Calculated results with some random noise added

crystal & system & theory & E(0/-1) − E_VBM [eV] \\
\hline
monoclinic HfO2 & complex of a Sr atom occupying a Hf site and a Cu_i interstitial & approximate HSE06 & 2.67 \\